# Neural-network predictions for possibly hypothetical materials

With ML-DFT-HSE06, we obtain for ScOBr (P2_13) an optical permittivity ε_opt of 4.31.
Calculations on WVBa2O6 (Fm-3m) with ML-HSE06, on the structure from r2SCAN+U yield an optical permittivity ε_opt of 6.44.
Calculations on Be8MgP6 (P2/c) with ML-DFT-r2SCAN yield an electronic part of the relative permittivity at the r²SCAN level of 9.4.
With ML-r2SCAN and HSE06, we obtain for CuKF3 (I4/mcm) an optical permittivity ε_opt of 2.33.
With ML-DFT-r2SCAN, we obtain for Bi2Ga4Ti2O13 (P2_1/c) an electronic part of the relative permittivity at the r²SCAN level of 4.77.
Calculations on V9Ge3BSe21O5 (Pa-3) with ML-DFT-HSE06 yield an optical permittivity ε_opt of 8.2.
With ML-DFT-r2SCAN, we obtain for W2CeRbO8 (C2/m) an optical permittivity ε_opt of 3.97.
With ML-DFT-r2SCAN, we obtain for GaNaTe2 (Cmc2_1) an optical permittivity ε_opt of 6.92.